However they are worded, all statements below give machine-learned estimates of the named method's results, not calculations or measurements. Some random noise has been added.

We report the ML-r2SCAN+rVV10 work of separation after relaxation for a film of Ga(010) on rock salt-type VN(110) with 6.8 atoms/nm² of S at the interface (remark: this method has passed no lab check, and failed one on pairs that react) as 1.9 J/m².
[ML-HSE06] The neutral complex binding energy for a single Cd atom replacing Si next to one N atom in place of a host Ge atom in SiGe is about 2.2 eV.
Within ML-r2SCAN, the segregation energy (best interface site versus semiconductor bulk, negative values favour pile-up) for Cr at an interstitial site at the buried interface of GdSi (FeB type)-covered Ge(110) (remark: an idealized interface) comes to -3.11 eV.
In the case of an extra B atom between lattice sites at the interface between WB and Si(110) (remark: an idealized interface), the segregation energy (best interface site versus semiconductor bulk, negative values favour pile-up) from ML-r2SCAN is -3.2 eV.
Turning to the Sb3InV complex in Ge (Fd-3m), the ML-HSE06 total complex binding energy (summed formation energies of the neutral constituents minus that of the neutral cluster) amounts to 5.6 eV.
Note that the ML-HSE06 binding energy (neutral pair relative to its separate neutral parts, positive if bound) for a pair of adjacent defects in SiGe (F-43m) comprising a single N interstitial and an extra Zn atom between lattice sites is 2.1 eV.
Turning to In on a host lattice site at an interface site in the V3Si (A15)/SiGe(001) stack (remark: an idealized interface), the ML-r2SCAN segregation energy (negative when the best interface site is more stable than a site inside the semiconductor) amounts to -0.92 eV.
Using ML-HSE06, we find that the total vacancy-dopant binding energy for the dopant-decorated vacancy BP3V in silicon (remark: all defects neutral) is 6.26 eV.
Question: For Fe occupying one Al site and the Pt-on-Al substitution on neighbouring sites in wurtzite AlN, what is the neutral-pair binding energy in ML-HSE06? Answer: 1.5 eV.
The table lists the ML-r2SCAN interfacial segregation energy (energy at the preferred interface site, taking the semiconductor interior as zero) for Bi occupying one Si site at the interface of BaGe6 (relaxed from COD 4341768) on Si(001) (remark: an idealized interface) as -2.39 eV.
For Y(0001) deposited over B at 3.1 atoms per nm² on MoN(10-10) (δ-MoN structure) (remark: not checked against measurements), the ML-r2SCAN work of separation is 2.6 J/m².
Question: For Mg on the Si sublattice at the plane of contact between WGe2 and Si(111) (remark: an idealized interface), what is the interfacial segregation energy in ML-r2SCAN? Answer: -2.8 eV.
Our ML-r2SCAN+rVV10 estimate of the relaxed film-substrate work of separation for the interface between Sn(100) and CoSi2(110) (fluorite structure) containing a sheet density of 1.0e15 F atoms per cm² (remark: this method has passed no lab check, and failed one on pairs that react) is 0.59 J/m².
When an interface between LaGe and Si(001) containing one Zn atom in an interstitial position (remark: an idealized interface) is treated with ML-r2SCAN, the segregation energy per dopant atom is about -1.6 eV.
The ML-r2SCAN+rVV10 functional places the impurity-modified work of separation for a film of Ag(111) on spinel-type MgAl2O4(001) with B at a coverage of 1/3 ML at the interface (remark: this method failed a lab check: a work of adhesion's change between two substrates) at 0.8 J/m².
Here the neutral complex binding energy for the nearest-neighbour pair of Pt at a site normally held by Zn and the F_Te substitutional defect in ZnTe is given by ML-HSE06 as 1.03 eV.
